Machine-learning estimates, not calculations

Calculations on vacancy-mediated arsenic diffusion in BeO (P63mc) (wurtzite, on O's site, paired with a vacancy of O, charge -1) with ML-predicted r2SCAN yield a migration enthalpy of 4.89 eV.
With ML-r2SCAN, we obtain for substitutional Cl on the O sublattice diffusing with a O vacancy [+3] in MgO (rock-salt) a long-range migration barrier of 2.4 eV.
Calculations on Au migration by the interstitial mechanism in YF3 (Pnma) (orthorhombic, charge +1) with estimated HSE06 yield a migration barrier of 1.14 eV.
With estimated r2SCAN, we obtain for substitutional S on the Si sublattice diffusing with a Si vacancy in NiSi (Pnma) (orthorhombic) a migration energy of 1.55 eV.
With ML-predicted r2SCAN, we obtain for substitutional Zr on the Zn sublattice diffusing with a Zn vacancy in charge state 0 in ZnO (P63mc) (wurtzite) a migration barrier of 1.62 eV.
With surrogate r2SCAN, we obtain for Cr(i)^+2 in ZnSe (zinc-blende) a long-range migration barrier of 0.68 eV.
With surrogate HSE06, we obtain for diffusing Au interstitials in charge state -1 in Ga2O3 (C2/m) (β-phase) a kinetic barrier to long-range diffusion of 0.83 eV.
Calculations on mobile interstitial Mo with charge +2 in InP (zinc-blende) with ML-r2SCAN yield a diffusion barrier of 1.27 eV.
Calculations on Al substituting N and migrating via a N vacancy in TaN (P-6m2) (WC-type) with surrogate r2SCAN yield a migration energy of 5.01 eV.
With ML-predicted hybrid DFT (HSE06), we obtain for interstitial vanadium diffusion in hexagonal CSi (P63mc, No. 186) (4H, 1- charge state) a migration barrier of 2.93 eV.
With surrogate r2SCAN, we obtain for diffusing Cr interstitials carrying total charge 0 in HfZrO4 (Pc) (ordered ferroelectric) an energy barrier for diffusion (excluding formation) of 1.87 eV.
Calculations on Fe on Zr moving with a neighbouring V_Zr with charge -3 in ZrO2 (monoclinic) with surrogate r2SCAN yield a diffusion barrier of 2.8 eV.